Surrogate-model predictions

surrogate r2SCAN gives diffusion of interstitial helium in tetragonal zirconium dioxide (q=0) a migration barrier of 1.2 eV.
ML-HSE06 gives diffusion of interstitial gallium in cuprite copper(I) oxide (q=+1) a migration barrier of 0.4 eV.
surrogate r2SCAN predicts that the cobalt–vacancy pair moving on the carbon sublattice in 3C-silicon carbide (q=+1) has a migration barrier of 5.44 eV.
ML-predicted HSE06 gives P migration by the interstitial mechanism in MgO [Fm-3m] (rock-salt, charge +5) a migration barrier of 3.33 eV.
ML-HSE06 predicts that diffusion of interstitial iron in anatase titanium dioxide (q=0) has a migration barrier of 0.74 eV.
estimated r2SCAN predicts that diffusion of interstitial gold in β-gallium(III) oxide (q=-1) has a migration barrier of 0.77 eV.
ML-predicted r2SCAN gives diffusion of interstitial vanadium in Ge (germanium) (q=0) a migration barrier of 0.9 eV.
surrogate HSE06 predicts that diffusion of interstitial arsenic in corundum aluminum oxide (q=+3) has a migration barrier of 3.02 eV.
ML-HSE06 gives diffusion of interstitial helium in ZnTe (zinc telluride) (q=0) a migration barrier of 0.67 eV.